| Formula | Functional | Free energy of grain boundary segregation [eV] |
|---|---|---|
| molybdenum containing dissolved nickel at 600 kelvin | ML-r²SCAN | -1.2 |
| copper containing dissolved magnesium at 550 kelvin | ML-r²SCAN | -0.5 |
| Br in Cu at 850 K | ML-r²SCAN | -1.1 |
| aluminum containing dissolved hafnium at 400 kelvin | ML-r²SCAN | -0.4 |
| nickel containing dissolved manganese at 500 kelvin | ML-r²SCAN | -0.2 |
| platinum containing dissolved zirconium at 700 kelvin | ML-r²SCAN | -0.2 |
| platinum containing dissolved iridium at 600 kelvin | ML-r²SCAN | 0.0 |
| aluminum containing dissolved platinum at 400 kelvin | ML-r²SCAN | -0.6 |
| molybdenum containing dissolved palladium at 800 kelvin | ML-r²SCAN | -1.1 |
| C in Pt at 700 K | ML-r²SCAN | -0.3 |
| V in Rh at 900 K | ML-r²SCAN | -0.1 |
| silver containing dissolved barium at 450 kelvin | ML-r²SCAN | -1.4 |
| gold containing dissolved thallium at 650 kelvin | ML-r²SCAN | -0.4 |
| tantalum containing dissolved magnesium at 550 kelvin | ML-r²SCAN | -0.6 |
| platinum containing dissolved strontium at 700 kelvin | ML-r²SCAN | -1.5 |
| Cl dissolved in Co (hcp) at 550 K | ML-r²SCAN | -1.1 |
| In in Cu at 700 K | ML-r²SCAN | -0.5 |
| copper containing dissolved gallium at 750 kelvin | ML-r²SCAN | -0.2 |
| Ba in Pd at 900 K | ML-r²SCAN | -1.4 |
| tungsten containing dissolved niobium at 600 kelvin | ML-r²SCAN | -0.3 |
| Cd in Ir at 550 K | ML-r²SCAN | -0.8 |
| palladium containing dissolved lithium at 750 kelvin | ML-r²SCAN | 0.0 |
| Zn in Rh at 800 K | ML-r²SCAN | -0.2 |
| tantalum containing dissolved rhenium at 850 kelvin | ML-r²SCAN | -0.1 |
| Au in Ir at 850 K | ML-r²SCAN | -0.7 |
| Sb in Ta at 400 K | ML-r²SCAN | -0.8 |
| V in Al at 900 K | ML-r²SCAN | -0.2 |
| cobalt containing dissolved palladium at 450 kelvin | ML-r²SCAN | -0.3 |
| aluminum containing dissolved indium at 850 kelvin | ML-r²SCAN | -0.5 |
| Re in Cu at 500 K | ML-r²SCAN | -0.3 |
| Ca in Ni at 650 K | ML-r²SCAN | -1.6 |
| copper containing dissolved calcium at 750 kelvin | ML-r²SCAN | -1.3 |